Estimates, from a fitted model

Columns: ML-estimated band gap [eV]; ML-estimated mean atomic volume [Å³]; ML-estimated thermal conductivity κ [W/(m K)]; ML-estimated Debye temperature [kelvin]; ML-estimated static dielectric constant
Ga1.2Sb0.8Se0.03: 0.63 26 3.67 240 23.3
CaAlSSi2O9: 7.81 12.2 2.58 590 6.6
La2P2.97Sb0.03N7: 4.09 12.4 6.4 540 14.8
RbTa3O8 (No. 63): 4.02 14.8 2.58 340 37.2
Tm2MgS4: 3.29 24 3.33 280 11.5
LiMnP2O8 (No. 15): 2.29 11.5 3.45 500 8.1
Zn3B4O6F6: 6.55 10.1 3.92 490 7.2
Ta2PdS5.64Te0.36: 0.70 19.8 7.0 230 22.5